Machine-learning estimates, not calculations

compound	functional	remark	work of separation [J/m2]
Cmce CoGe2(201) on Pnma LaGaO3(100)	ML-estimated r2SCAN+rVV10	this method failed a lab check: work of separation	0.93
Sr3Ti2O7(001)/SrSe(100)	ML-estimated r2SCAN+rVV10	-	0.49
CoPt(001)/CaZn2As2(10-11)	ML-estimated r2SCAN+rVV10	this method failed a lab check: work of separation	2.28
Zr3O(0001)/NiS(11-20)	ML-estimated r2SCAN+rVV10	-	4.04
AgAlTe2(101)/TbNiSb(110)	ML-estimated r2SCAN+rVV10	-	1.09
Pm-3n V3Sn(110) on P-4m2 AlGaAs2(100) [zincblende (110)]	ML-estimated r2SCAN+rVV10	this method failed a lab check: work of separation	3.57
Fdd2 Y3Ge5(001) on I41/amd TiO2(112)	ML-estimated r2SCAN+rVV10	this method failed a lab check: work of separation	0.95
ZrTe3(001)/Sr2NBr(10-14)	ML-estimated r2SCAN+rVV10	this method failed a lab check: work of separation	0.58
P63/mmc NbSe2(0001) on R-3m As(0001)	ML-estimated r2SCAN+rVV10	-	0.39
NdTe(100)/SrY2O4(001)	ML-estimated r2SCAN+rVV10	this method failed a lab check: work of separation	0.91
ZrGe(001)/Ca4Bi2O(001)	ML-estimated r2SCAN+rVV10	this method failed a lab check: work of separation	0.96
BaSiO3(001)/SnTe(100)	ML-estimated r2SCAN+rVV10	-	0.49
Ni3P(110)/Pd3Sn(100)	ML-estimated r2SCAN+rVV10	-	3.02
rhombohedral GeTe(11-20)/hexagonal MoS2(0001)	ML-estimated r2SCAN+rVV10	-	0.32
Hf2Ge(112)/TlBiTe2(0001)	ML-estimated r2SCAN+rVV10	this method failed a lab check: work of separation	1.44
Nb2GaC(10-10)/TaN(10-10) (P-6m2)	ML-estimated r2SCAN+rVV10	-	1.92